Predictions of a model fitted to DFT for real and hypothetical materials (not calculations)

- As$_4$Ga$_2$SiZn [#121]: ML-G0W0 with spin-orbit coupling predicted band-gap energy 1.72 eV
- Co(0001) on TiO2(001) (brookite structure): ML-r²SCAN+rVV10 with HSE06 band edges Φ$_{Bn}$ 0.63 eV
- Ba-Mg-Ga compound Ba$_2$MgGa [#216], (110) surface plane: ML-DFT-r2SCAN electron work function 2.55 eV
- Na$_2$AgAs (sodium silver arsenide) [#51]: ML-r²SCAN+rVV10 bulk modulus B 32.1 GPa
- monolayer InSe on CoSi2(111): ML-r²SCAN+rVV10 with HSE06 band edges (remark: this method failed a lab check) Φ$_{Bn}$ 0.74 eV
- Y$_3$Mn$_{12}$ZnN$_4$ (yttrium manganese zinc nitride) [#1], (Mn_Zn + Zn_Mn) defect complex, charge: 0: ML-DFT-r2SCAN formation energy of a pair of neighbouring anti-site defects 0.68 eV
- Au-Ag-Ga compound Au$_4$Ag$_3$Ga [#166]: ML-DFT-r2SCAN bare plasma frequency ω$_{pl}$ 7.58 eV
- Co-Pd compound CoPd$_3$ [#187], (10$\bar{1}$0) surface plane: an ML model of the study of adsorption in HSE06 (starting from r²SCAN's structures) adsorption energy E$_{ads}$ of N at the HSE06 level 0.48 eV
- Nb$_2$B$_3$ (010) on top of Sr$_3$SiO$_5$ (101): ML-r²SCAN+rVV10 with HSE06 band edges (remark: this method failed a lab check) Φ$_{Bn}$ 1.70 eV
- FeV$_2$O$_6$ (iron vanadium oxide) [#12], (011) surface plane, from the bulk band edges: ML-DFT-HSE06 VBM depth below vacuum 7.75 eV
- SrY2S4 [Cmcm], Li on Sr's site, in the growth that favours it most: ML-r²SCAN+rVV10 with HSE06 band edges (remark: further charges may be stable) formation energy for E$_F$ in the middle of the band gap 0.93 eV
- NaTaO$_3$/Ba$_x$Sr$_{1-x}$ZrO$_3$ (x = 0.5) heterojunction, pseudomorphic on SrTiO$_3$(001): an ML model of a dielectric-dependent hybrid + SOC (remark: this method failed a lab check) conduction band offset ΔE$_c$ (positive if lower in NaTaO$_3$) 1.07 eV
- Zr$_{42}$Ti$_{12}$FeSb$_9$ (zirconium titanium iron antimonide) [#38]: ML-DFT-r2SCAN predicted band-gap energy 0.00 eV
- Ca2V2O7 [C2/m], Nd on Ca's site: ML-r²SCAN with HSE06 band edges (remark: further charges may be stable; 4f levels left out) donor level (1+/0) above E$_v$ 3.78 eV
- Im-3m V(110) on I4/mcm Ir3Si(101): ML-r²SCAN+rVV10 (remark: this method failed a lab check) work of interfacial separation 6.30 J/m^2
- Ca-Y-Al-Pd compound CaY$_{12}$Al$_5$Pd$_2$ [#81]: ML-DFT-r2SCAN formation energy per atom -0.40 eV atom⁻¹
- Co-W compound Co$_4$W [#87], (310) surface plane: ML-DFT-PBEsol electron work function 5.08 eV
- a-NTaO$_4$ in contact with 4H-SiC: ML-r²SCAN with hybrid band edges (remark: a learned potential made the glass; this method failed a lab check) electron tunneling barrier 0.31 eV
- Fr2PdBi2 [Cmcm]: ML-r²SCAN+rVV10 hole mass 1.51 m_e
- β-AlGaO3/β-Al1.5Ga0.5O3 on β-Ga2O3(001): an ML model of a dielectric-dependent hybrid + SOC (remark: this method failed a lab check) valence band offset ΔE$_v$ (positive if lower in β-Al$_{1.5}$Ga$_{0.5}$O$_3$) 0.17 eV
- AgCa$_2$S$_4$Sb [#42]: ML-DFT-r2SCAN ε$_{elec}$ from r2SCAN 8.2
- TlAlS$_2$ (thallium aluminum sulfide) [#140], point defect $\mathrm{Pb_{Tl}}$, at the allowed chemical potentials that minimize its formation energy: ML-r²SCAN with HSE06 band edges (remark: further charges may be stable) formation energy for E$_F$ in the middle of the band gap 0.14 eV
- interface between CuRh and a-ZrO$_2$: ML-DFT-r2SCAN (remark: a learned potential made the glass) unrelaxed W$_{sep}$ 1.53 J/m^2
- NaMgF$_3$ (010)/FeSe$_2$ (001) junction: ML-r²SCAN+rVV10 (remark: this method failed a lab check) work of interfacial separation 0.55 J/m^2